Values estimated by a neural network for possibly hypothetical materials (not calculations):

At the ML-r2SCAN meta-GGA level, Mg6CuAu2 in No. 71 shows a reflectance at 633 nm of 83.7 %.
At the ML-r2SCAN meta-GGA level, NiIr2Pd in No. 166 shows a reflectance at 633 nm of 77.6 %.
At the ML-r2SCAN meta-GGA level, La3Ge5Zn6 in No. 71 shows a reflectance at 633 nm of 56.8 %.
According to ML-r2SCAN meta-GGA, Ti5Pt6Cu in No. 71 has a reflectance at 633 nm of 56.0 %.
According to ML-r2SCAN meta-GGA, CaTiY in P63/mmc has a reflectance at 633 nm of 56.9 %.
According to ML-r2SCAN meta-GGA, Ta2Ti4SnN6 in No. 194 has a reflectance at 633 nm of 66.2 %.
According to ML-r2SCAN meta-GGA, AsY3Ag4 in No. 123 has a reflectance at 633 nm of 45.8 %.
At the ML-r2SCAN meta-GGA level, Pd6ZnAl in No. 65 shows a reflectance at 633 nm of 61.8 %.